Estimated by a model fitted to DFT

1. P6/mmm LaCu2(0001) on P63/mmc Zr3Al3C5(0001): ML-estimated r2SCAN+rVV10 ideal work of separation 2.73 J/m²
2. Pmmn Cu3Al(021) grown on P-62m CaAgAs(10-10): ML-estimated r2SCAN+rVV10 (remark: this method failed a lab check: work of separation) ideal work of separation 2.09 J/m²
3. I4/mmm PbF4(001) on Fm-3m CaO(100): ML-estimated r2SCAN+rVV10 ideal work of separation 0.92 J/m²
4. Na(110) on TaSi2(10−11) (C40 structure): ML-estimated r2SCAN+rVV10 (remark: this method has passed no lab check, and failed one on pairs that react) ideal work of separation 1.27 J/m²
5. P6_3/mmc Pm(0001) grown on P6_3/mmc Cd(10-11): ML-estimated r2SCAN+rVV10 ideal work of separation 2.15 J/m²
6. I4/mmm TiH2(101) grown on Pm-3m HfRu(111): ML-estimated r2SCAN+rVV10 ideal work of separation 3.11 J/m²
7. Im-3m W(110) grown on R-3m Pt2Te3(0001): ML-estimated r2SCAN+rVV10 ideal work of separation 1.99 J/m²
8. P4_132 Ta3Al2C(100) grown on Immm Ti3B4(001): ML-estimated r2SCAN+rVV10 ideal work of separation 4.76 J/m²